At the ML-DFT-r2SCAN level, Gd$_6$CrSi$_2$S$_{14}$ (space group P1, triclinic) (at a temperature of 300 K) shows an isotopically pure lattice thermal conductivity of 1.50 W/mK.
According to ML-DFT-r2SCAN, Mg$_3$CdSe$_4$ (space group P4/ncc, tetragonal) (at a temperature of 300 K) has an isotopically pure lattice thermal conductivity of 6.2 W/mK.
According to ML-r2SCAN+rVV10, orthorhombic rubidium potassium gallium arsenide (RbK₂GaAs₂) (space group Ibam) has a directionally averaged lattice thermal conductivity κ$_l$ at 300 K for a monoisotopic composition (Peierls–Boltzmann equation, r2SCAN) of 1.04 W/mK.
At the ML-DFT-r2SCAN level, K$_2$Ti$_2$O$_5$ (potassium dititanate) (space group C2/m, monoclinic) (temperature: 300) shows a directionally averaged lattice thermal conductivity κ$_l$ at 300 K for a monoisotopic composition (Peierls–Boltzmann equation, r2SCAN) of 2.55 W/mK.